Estimated by a model fitted to DFT

compound & space group & case & functional & remark & result \\
\hline
β-Ga2O3 & - & interstitial N atom next to an interstitial Ga atom & ML-predicted HSE06 & - & fixed-charge binding energy (q = +4) -0.67 eV \\
α-quartz GeO2 & P3121 & B on Ge's site next to F on O's site & surrogate HSE06 & shallow levels aren't counted & +1/0 thermodynamic level (from VBM) 0.45 eV \\
zinc-blende ZnTe & - & substitutional Al on the Zn sublattice next to Ga on the Zn site & ML-predicted HSE06 & shallow levels aren't counted & ε(+2/0) above the valence band maximum 1.74 eV \\
Pt & - & diffusing H interstitials, fcc & estimated r2SCAN & - & diffusion barrier 0.7 eV \\
SiC & - & Re(Si) diffusing via V(Si) [+1], 3C & surrogate HSE06 & - & migration energy 6.13 eV \\
zinc-blende BN & - & 1NN complex of one Cl atom in place of a host N atom with a single Mg atom replacing B & estimated HSE06 & shallow levels aren't counted & E(+1/-1) − E_VBM 5.55 eV \\
TiO2 & P42/mnm & interstitial Re diffusion, rutile, charge +3 & estimated r2SCAN & - & migration barrier 2.02 eV \\
θ-Al2O3 & C2/m & Cd on Al's site next to Fe on Al's site & surrogate HSE06 & - & stabilization energy of the pair in Cd_Al(+1) + Fe_Al(+1) → Cd_Al–Fe_Al(+2) 0.11 eV \\
rutile SnO2 & P42/mnm & C on the O site paired with Zr in place of one Sn atom & surrogate HSE06 & shallow levels aren't counted & +2/-1 level, VBM-referenced 2.7 eV \\
hafnon, HfSiO4 & - & Zn replacing a Hf atom next to an extra, interstitial K atom & ML-predicted HSE06 & - & binding energy (positive if they attract) (Zn_Hf(-1) + K_i(+1) → Zn_Hf–K_i(0)) 1.32 eV \\
AlN & P63mc & interstitial P diffusion, wurtzite, charge +5 & surrogate HSE06 & - & migration energy 3.16 eV \\
β-Si3N4 & - & Re-on-Si substitution and O at an interstitial site side by side & ML-estimated HSE06 & - & energy gain upon Re_Si(+1) + O_i(0) → Re_Si–O_i(+1) 0.78 eV \\